Estimated by a model fitted to DFT

When a nearest-neighbor pair of Sr replacing a Hf atom and Se substituting for O in monoclinic HfO2 (P21/c) is calculated with surrogate HSE06, the neutral binding energy is 2.97 eV.